# A fitted model's guesses for real and hypothetical materials

ML-r2SCAN gives Al12 Ca1 Mn4 O27 (Cm) (T = 300 K) a lattice contribution to thermal conductivity in the isotopically pure limit of 11 W/m-K. ML-r2SCAN gives Pt2 Se3 Tl1 (P-3m1) (T = 300 K) a lattice contribution to thermal conductivity in the isotopically pure limit of 2.6 W/m-K. ML-r2SCAN+rVV10 predicts that Li1 S3 Sr1 Y1 (C2/m) (T = 300 K) has a lattice contribution to thermal conductivity in the isotopically pure limit of 3 W/m-K. ML-r2SCAN gives ordered Sr1.75Ca0.25CrWO8 (P2_1/c) a r2SCAN-BTE orientationally averaged lattice thermal conductivity at 300 K in the isotopically pure limit of 0.8 W/m-K. ML-r2SCAN gives ordered Hf0.5Zr0.5O2 (P2/c) (temperature: 300) a r2SCAN-BTE orientationally averaged lattice thermal conductivity at 300 K in the isotopically pure limit of 8 W/m-K. ML-r2SCAN predicts that MgSe (P42/mmc) has a r2SCAN-BTE orientationally averaged lattice thermal conductivity at 300 K in the isotopically pure limit of 10 W/m-K. ML-r2SCAN+rVV10 gives Ag1 Bi1 Ca1 S3 (P2_1/m) (T = 300 K) a lattice contribution to thermal conductivity in the isotopically pure limit of 1.0 W/m-K. ML-r2SCAN predicts that Ag2BeGeO4 (I-4) (at 300 K) has a lattice contribution to thermal conductivity in the isotopically pure limit of 1.6 W/m-K.